| Formula | Symmetry | Method | Result |
|---|---|---|---|
| CuAuAl | Ama2 | ML-r2SCAN | mass density 11 g/cm³ |
| La2Y6Sn10Se3S3 | C2/m | ML-r2SCAN+rVV10 | A^U 0.5 |
| BaCaCo2Br8 | P2/m | ML-r2SCAN+U | vib. free energy (50 K) 19 meV atom⁻¹ |
| C12H4B2I2Cl4 | C2/c | ML-r2SCAN+rVV10 shifted to the HSE06 gap | predicted absorption onset energy minus bandgap 0.10 eV |
| Cs3KCr2O8 | P-3m1 | ML-r2SCAN | predicted Eg (direct) 3.5 eV |
| Na3Rb3W2O6F6 | R-3 | ML-r2SCAN | r2SCAN-calculated gap in the absence of spin-orbit effects 4.9 eV |
| La6Hf3MgAuN3 | P63mc | ML-r2SCAN | CIE L* 79 |
| BAs3 | R-3m | ML-r2SCAN | reflectance at a wavelength of 633 nm 44 % |
| orthorhombic calcium stannate (010)/orthorhombic cesium lead bromide (010) stack | - | ML-r2SCAN+rVV10 with HSE06 band edges | band offset CBM(film) − CBM(substrate) -0.2 eV |
| CaAg4Br3F3 | P4/mnc | ML-r2SCAN shifted to the HSE06 gap | index of refraction at 589 nm for light polarized perpendicular to the c-axis 2.1 |
| Sr2ZnSi | P21/m | ML-r2SCAN | imaginary part of the dielectric constant due to interband transitions at 3 eV 8 |
| Cs2In2Te3S | C2 | ML-r2SCAN + SOC | conduction-band spin-splitting coefficient α 0.267 eV Å |